Neither calculated nor measured, every value below is a machine-learned model's estimate of what the named method would find. Some random noise has been added.

According to ML-predicted HSE06, the binding energy (positive if they attract) (between neutral defects) for the complex formed by substitutional vanadium and substitutional B in diamond cubic silicon equals 1.9 eV.
Here the E_bind (> 0 is attractive) for neutral defects for Hf replacing Si paired with vanadium replacing Si in zinc-blende Si0.5Ge0.5 (compositionally ordered alloy) is given by ML-predicted HSE06 as 0.3 eV.
ML-predicted HSE06 predicts the interstitial detachment energy (cost of moving the added interstitial far from the cluster, all species neutral) for a single C interstitial bound to the dopant-decorated vacancy Sb3V in Si to be 2.3 eV.
[ML-predicted HSE06] The binding energy of the added interstitial for a single H interstitial held at a single Mg3V defect in diamond cubic Si (remark: all defects neutral) is 2.09 eV.
In this work, the incremental binding energy (separate cluster and interstitial minus the combined complex, all neutral) for diamond-cubic Ge (Fd-3m) containing one N atom in an interstitial position attached to a vacant site bordered by one Al in substitutional positions at the ML-predicted HSE06 level is 3.7 eV.
